Machine-learning estimates, not calculations

baddeleyite (O2Zr), Ba_Zr-La_Zr by ML-HSE06 (remark: shallow levels aren't counted) -> (−/3−) level relative to the valence band maximum 1.87 eV
zinc-blende GeSi (F-43m), N_Si-Mn_i, ordered alloy structure by surrogate HSE06 -> pairing energy for Fermi level in the middle of the gap (isolated defects minus complex) 1.57 eV
HfO4Zr (Pc), As_O-Si_Hf, ordered alloy structure by ML-HSE06 (remark: shallow levels aren't counted) -> (7+/5+) level relative to the valence band maximum 1.05 eV
4H-SiC (P63mc), interstitial Li next to interstitial N by surrogate HSE06 -> pairing energy for (Li_i-N_i)^{0} from Li_i^{+} + N_i^{-} (isolated defects minus complex) 1.93 eV
c-Si, platinum on a lattice site complexed with vanadium in an interstitial position by ML-HSE06 -> pairing energy for (Pt_Si-vanadium_i)^{-} from Pt_Si^{-} + vanadium_i^{0} (isolated defects minus complex) 1.54 eV
InGaZnO4 (P2/m), W on Zn's site next to Y on Ga's site, an ordered alloy by ML-estimated HSE06 -> pairing energy for (W_Zn-Y_Ga)^{4+} from W_Zn^{4+} + Y_Ga^{0} (isolated defects minus complex) 0.07 eV
cubic diamond (C), O_C-Ti_C by ML-predicted HSE06 (remark: shallow levels aren't counted) -> (+/0) level relative to the valence band maximum 1.71 eV
α-Al2O3 (R-3c), Ag on Al's site next to Zn on Al's site by ML-estimated HSE06 -> pairing energy for (Ag_Al-Zn_Al)^{-} from Ag_Al^{0} + Zn_Al^{-} (isolated defects minus complex) 0.37 eV
zinc-blende AlAs (F-43m), Be on Al's site next to S on As's site by ML-HSE06 -> pairing energy for (Be_Al-S_As)^{0} from Be_Al^{-} + S_As^{+} (isolated defects minus complex) 0.62 eV
GaN (P6_3mc), vacancy-assisted diffusion of substitutional lithium on gallium sites, wurtzite, charge state -5 by estimated r²SCAN -> migration barrier 1.89 eV
MgO (Fm-3m), Lu on Mg's site next to interstitial Cu by ML-estimated HSE06 (remark: shallow levels aren't counted) -> (3+/2+) level relative to the valence band maximum 1.91 eV
rutile GeO2, Be_i-Li_i by surrogate HSE06 -> pairing energy for neutral pair from neutral constituents (isolated defects minus complex) 0.11 eV